Estimates, from a fitted model

Columns: ML-estimated band gap [electron volts]; ML-estimated Young's modulus [GPa]; ML-estimated volume per atom [Å³/atom]; ML-estimated bulk modulus [GPa]
Be₆S₅Cl₂: 4.28 71 16.80 37.8
Sr2WO4: 0.63 180 14.07 148
Be₀.₉Ni₀.₁O: 5.31 320 7.49 193
CaBi₂Ti₃S₁₀: 0.87 60 21.8 44.9
Mg₂ScIrO₆: 0.90 190 10.63 167
HfSe₁.₈₈Te₀.₁₂: 0.92 57 25.3 36.9
Ga₃Br₈: 4.36 14 32.8 9.8
PrCaPO: 1.88 120 20.8 82